Q: What does ML-r2SCAN with HSE06 band edges give for the O-terminated diamond(110)–Cr3Si interface (remark: this method failed a lab check)?
A: The barrier height Φ_Bn is 3.09 eV.

Task: estimate the ML-r2SCAN with HSE06 band edges result for the AlGaN2(0001)–LaPd3 interface (remark: this method failed a lab check).
Answer: barrier height Φ_Bn 1.54 eV

Task: estimate the ML-r2SCAN with HSE06 band edges result for the O-terminated diamond(100)–Zr3Au interface (remark: this method failed a lab check).
Answer: barrier height Φ_Bn 3.28 eV

Task: estimate the ML-r2SCAN with HSE06 band edges result for PtSn on diamond(001) (remark: this method failed a lab check).
Answer: barrier height Φ_Bn 4.59 eV

Q: What does ML-r2SCAN with HSE06 band edges give for ErAu on CdZnTe2(001) (remark: this method failed a lab check; 4f levels left out)?
A: The barrier height Φ_Bn is 0.33 eV.

Task: estimate the ML-r2SCAN with HSE06 band edges result for the AlGaN2(0001)–Ni2Si interface (remark: this method failed a lab check).
Answer: barrier height Φ_Bn 1.95 eV

Q: What does ML-r2SCAN with HSE06 band edges give for MoNi3 on InGaAs2(110) (remark: this method failed a lab check)?
A: The barrier height Φ_Bn is -0.14 eV.

Q: What does ML-r2SCAN with HSE06 band edges give for the Ga2AsSb(001)–NbIr3 interface (remark: this method failed a lab check)?
A: The barrier height Φ_Bn is 0.18 eV.

Q: What does ML-r2SCAN with HSE06 band edges give for the AlGaN2(10-10)–ZrNi2Ga interface (remark: this method failed a lab check)?
A: The barrier height Φ_Bn is 1.76 eV.

Q: What does ML-r2SCAN with HSE06 band edges give for the AlGaN2(000-1)–BeCu interface (remark: this method failed a lab check)?
A: The barrier height Φ_Bn is 2.03 eV.

Task: estimate the ML-r2SCAN with HSE06 band edges result for the AlN(000-1)–V5Si3 interface (remark: this method failed a lab check).
Answer: barrier height Φ_Bn 2.56 eV

Task: estimate the ML-r2SCAN with HSE06 band edges result for the diamond(100)–Ti3Pt interface (remark: this method failed a lab check).
Answer: barrier height Φ_Bn 3.70 eV